Estimates from a network trained on simulations for possibly hypothetical materials (not calculations)

When GeHgNa2S2Se2 (No. 146) is calculated with ML-HSE06 + spin-orbit coupling, the mh* is 1.37 m_e.